Estimates, from a fitted model

ML-estimated bulk modulus [GPa]:
V12S = 174
intermetallic Ti2Mn = 129
thulium yttrium sulfide (Tm0.94Y0.06S) = 101
O6Si5 = 61
Sr5Ca3Mn2Ge5 = 43.4
magnesium chromium selenide (MgCr2Se4) = 74
cerium indium boride (CeIn3B) = 77
BaTcO3 = 152
Cs2TiS3 = 22.1
titanium cobalt silicide (Ti3Co2Si3) = 171
scandium lead oxide (Sc0.05Pb0.95O2) = 148
lithium lanthanum magnesium nitride (Li2LaMg2N3) = 96
Br1 Li1 O3 = 30.4
aluminum sulfide (Al3S5) = 97
neodymium phosphide (NdP2) = 76
Cu1 Pd1 Te4 = 54